Estimates for ideal, clean interfaces

ML-estimated r2SCAN+rVV10 predicts that Ba2ZnN2(101) (I4/mmm) with a KDyS2(0001) (R-3m) overlayer has a work of separation of 0.99 J/m2.

ML-estimated r2SCAN+rVV10 predicts that aluminum nitride (10-10) (P63mc) with a Ti3O(10-10) (P-31c) overlayer (remark: this method failed a lab check: work of separation) has a work of separation of 3.02 J/m2.

ML-estimated r2SCAN+rVV10 predicts that scandium phosphate (100) (I41/amd) with a nickel(110) (Fm-3m) overlayer (remark: this method failed a lab check: work of separation) has a work of separation of 0.95 J/m2.

ML-estimated r2SCAN+rVV10 gives vanadium dihydride (111) (Fm-3m) with an aluminum(111) (Fm-3m) overlayer a work of separation of 1.81 J/m2.